compound; symmetry; system; method; heat of solution with respect to the pure elemental solute [eV]
Ti; P63/mmc; dilute Ca solute; ML-DFT-r2SCAN; 2.17
bcc tantalum; -; dilute-limit Cu incorporation; ML-DFT-r2SCAN; 0.69
face-centered cubic aluminum; -; dilute-limit Zn incorporation; ML-DFT-r2SCAN; 0.18
fcc rhodium; -; dilute-limit Hf incorporation; ML-DFT-r2SCAN; -2.62